{"compound": "Ca₃Al₂Si₆O₁₈", "space_group": "P6/mcc", "method": "ML-DFT (r2SCAN)", "remark": "without LO-TO splitting", "maximum zone-center phonon frequency (no LO-TO splitting) [cm^-1]": 1171}
{"compound": "a-Al₅₇H₄₃ (1.790 g/cc)", "method": "ML-r²SCAN+rVV10", "remark": "a learned potential made the glass", "elastic modulus (E) [GPa]": 62}
{"compound": "film of CaF2-type NiSi₂(110) on kesterite-type Cu₂ZnSnS₄(100)", "method": "ML-r²SCAN+rVV10", "remark": "this method failed a lab check", "interface separation energy [J m⁻²]": 1.17}
{"compound": "La₄YBO₁₁", "space_group": "P2₁", "system": "(110) face, from the bulk band edges", "method": "ML-hybrid DFT (HSE06)", "ionization energy [eV]": 5.74}
{"compound": "TaRu3", "space_group": "P-6m2", "method": "ML-DFT (r2SCAN)", "αV/3 at 300 K [×10⁻⁶ K⁻¹]": 7.2}
{"compound": "Li3Ag2Zn4", "space_group": "P-3m1", "method": "ML-DFT (r2SCAN)", "intraband plasma frequency [eV]": 7.55}
{"compound": "Pnma NiSi(001) on I-42d AgAlSe2(101)", "method": "ML-r²SCAN+rVV10 with HSE06 band edges", "remark": "this method failed a lab check", "n-type SBH [eV]": 0.89}
{"compound": "film of Ga₃Cu on a-HfO₂", "method": "ML-DFT (r2SCAN)", "remark": "a learned potential made the glass", "ideal work of separation with unrelaxed surfaces [J m⁻²]": 0.77}
{"compound": "Ni(100)/monolayer PtTe₂", "method": "ML-r²SCAN+rVV10", "work of separation without relaxation [J m⁻²]": 1.89}
{"compound": "Ag₃SiTe₄", "space_group": "I4̄2m", "method": "ML-r²SCAN+rVV10", "G-modulus [GPa]": 9.0}
{"compound": "In0.75Al0.25P/InP0.6875Sb0.3125 on InP(001)", "method": "ML-HSE06 + spin-orbit coupling", "remark": "this method failed a lab check", "conduction band step from In₀.₇₅Al₀.₂₅P to InP₀.₆₈₇₅Sb₀.₃₁₂₅ [eV]": -0.39}
{"compound": "interface of AlSb with In₀.₄₃₇₅Al₀.₅₆₂₅As₀.₆₈₇₅Sb₀.₃₁₂₅ on a (001) Zn₀.₁₂₅Cd₀.₈₇₅Te substrate", "method": "ML-HSE06 + spin-orbit coupling", "remark": "this method failed a lab check", "conduction band step from AlSb to In₀.₄₃₇₅Al₀.₅₆₂₅As₀.₆₈₇₅Sb₀.₃₁₂₅ [eV]": -0.70}
{"compound": "Mg₅NiO₆", "space_group": "C2/m", "method": "ML-r²SCAN+U", "G-modulus [GPa]": 131}
{"compound": "interface of In₀.₃₁₂₅Ga₀.₆₈₇₅As with In₀.₁₈₇₅Al₀.₈₁₂₅As on a (110) GaAs substrate", "method": "ML-HSE06 + spin-orbit coupling", "remark": "this method failed a lab check", "valence band step from In₀.₁₈₇₅Al₀.₈₁₂₅As to In₀.₃₁₂₅Ga₀.₆₈₇₅As [eV]": 0.51}
{"compound": "interface of In₀.₃₁₂₅Ga₀.₆₈₇₅As with ZnS on a (001) InP substrate", "method": "ML-HSE06 + spin-orbit coupling", "remark": "this method failed a lab check", "conduction band step from In₀.₃₁₂₅Ga₀.₆₈₇₅As to ZnS [eV]": 0.55}
{"compound": "Pr₅Hg₃SbTeRu", "space_group": "P3m1", "method": "ML-hybrid DFT (HSE06)", "remark": "4f levels left out", "predicted band gap Eg [eV]": 0.00}